Calculated results with some random noise added

compound	space group	case	functional	remark	result
monoclinic HfO2	-	one F atom in an interstitial position with the Al_Hf substitutional defect as its nearest neighbour	approximate HSE06	Al_Hf–F_i can rearrange into a lower defect; F_i can rearrange into a lower defect	Fermi-level-dependent binding energy at the conduction band's bottom 0.04 eV
alpha-quartz SiO2	-	Sn at a site normally held by Si and the Sn-on-Si substitution side by side	approximate HSE06	-	binding energy, neutral complex from neutral partners -0.06 eV
wurtzite GaN	P63mc	substitutional Si on the Ga sublattice next to a missing N atom	approximate HSE06	-	pair binding energy at total charge +2 -1.45 eV
alpha-Al2O3	-	La at an Al site beside C replacing an Al atom	approximate HSE06	C_Al–La_Al(+3) may not be converged; the host may rearrange around C_Al–La_Al(+3)	charge-conserving binding energy for C_Al(+2) + La_Al(+1) → C_Al–La_Al(+3) -0.26 eV